Learned estimates of DFT results for real and hypothetical materials (not first-principles results):

- tetragonal Ag₂BaGeS₄ (001)/orthorhombic Ag₂SO₄ (111) stack: ML-r²SCAN+rVV10 (remark: this method failed a lab check) work of separation per unit area 0.8 J m-2
- magnesium-titanium glass (79 at.% Mg and 21 at.% Ti): ML-r2SCAN meta-GGA (remark: a learned potential made the glass) density 2.4 g/cc
- a-SiO₂/a-HfO₂ interface with Be–Lu oxide interlayer (cation ratio 50:50, total cation dose 10.9×10¹⁴ cm⁻²): ML-r2SCAN meta-GGA (remark: a learned potential made the glass; this method failed a lab check; the HfO2 is largely crystalline) ΔV_th -0.13 V
- junction between AlAsP (50% P) and GaAs, strained to Si₀.₆₈₇₅Ge₀.₃₁₂₅ (001): ML-HSE06 + spin-orbit coupling (remark: this method failed a lab check) conduction-band offset (GaAs minus AlAs₀.₅P₀.₅) 0.3 eV
- monoclinic CsTlSiSe₃ (C2/m), Tl vacancy (V_Tl) diffusion, ion charge: 1, path: the easiest: ML-HSE06 on a learned potential's paths E_mig 0.5 eV
- tetragonal Sc₅GaS₄ (scandium gallium sulfide) (I4/m): ML-r2SCAN meta-GGA bulk modulus B_0 96 GPa
- TiB2 on 4H-SiC(0001): ML-r²SCAN with HSE06 band edges (remark: this method failed a lab check) electron injection barrier 0.9 eV
- hexagonal intermetallic Mn₄Al₉ (P6₃/mmc): ML-r2SCAN meta-GGA modulus of rigidity 75 GPa
- hexagonal TaB₂ (0001)/tetragonal Ba₄Sb₂O (001) stack: ML-r²SCAN+rVV10 (remark: this method failed a lab check) work of separation per unit area 1.4 J m-2
- orthorhombic Fr₄Mg₃H₁₀ (francium magnesium hydride) (Cmce): ML-r2SCAN meta-GGA effective mass of electrons 0.6 m_0
- rhombohedral GeSb₂Te₄ (0001)/rhombohedral KDyS₂ (101̄4) stack: ML-r²SCAN+rVV10 (remark: this method failed a lab check) work of separation per unit area 0.3 J m-2
- Nd5NiS4 (C2/m): ML-r2SCAN meta-GGA free-carrier plasma frequency 2.4 eV
- junction between Ba₀.₅Pb₀.₅HfO₃ and SrSnO₃, strained to BaTiO₃ (001): an ML model of a dielectric-dependent hybrid + spin-orbit coupling (remark: this method failed a lab check) valence-band offset (Ba₀.₅Pb₀.₅HfO₃ minus SrSnO₃) 1.2 eV
- LuHf2Pt3Sn2Te (C2221), (111) surface: ML-r2SCAN meta-GGA specific surface energy 1.5 J m-2
- trigonal Mg₃H₄O(101̄0) slab (P3̄m1): ML-r2SCAN meta-GGA VBM depth below vacuum 5.5 eV
- InGaP₂ (001)/ZrVSi interface: ML-r²SCAN with HSE06 band edges (remark: this method failed a lab check) electron injection barrier 0.7 eV
- rhombohedral KSmS₂ (101̄4)/cubic BaSnO₃ (110), fit 3: ML-r²SCAN+rVV10 with HSE06 band edges (remark: 4f levels left out) valence-band offset (KSmS₂ minus BaSnO₃) 2.3 eV
- hexagonal intermetallic MoGaSn(101̄6) slab (P6₃/mmc): ML-r2SCAN meta-GGA specific surface energy 1.2 J m-2
- monoclinic AgIn₂PS₂ (P2₁): ML-G0W0 with spin-orbit coupling estimated E_g 1.3 eV
- orthorhombic Y₃Mg₂RhPt₂Zn (Amm2): ML-r2SCAN meta-GGA free-carrier plasma frequency 3.4 eV
- orthorhombic Cs₂HBO₂ (Cmc2₁): ML-r2SCAN meta-GGA hole eff. mass 8 m_0
- tetragonal intermetallic SrSc₂Pt₃ (P4/mmm): ML-r²SCAN, quasi-harmonic to first order direction-averaged linear expansion coefficient α_L(300 K) computed with the r2SCAN functional 13 ppm/°C
- orthorhombic La₂O₂(O₂) (Amm2), V_O center: ML-r²SCAN with HSE06 band edges (remark: further charges may be stable) (+/0) level relative to the valence band maximum 1.2 eV
- triclinic BaTl₂Mo₃O₁₃ (barium thallium molybdenum oxide) (P1̄): ML-r2SCAN meta-GGA hole eff. mass 6 m_0